Estimates, from a fitted model

compound | ML-estimated band gap energy [electron-volts]
Br₆F₂H₂₂Ir₁₆O₂Sn, 2.02
Eu₂MnSi₀.₆Ge₁.₄S₆O, 2.42
Ge2.85Sn0.15Bi2Te6, 0.28
O₈Te₂Zr, 3.45
CsAu(ClO3)4 (space group P1), 3.17
GeNa₂Se₄Sr (space group R3c), 2.70
La3W0.9Te0.1Cl3O6, 3.78
LiV₀.₄P₀.₆H₂O₄, 3.75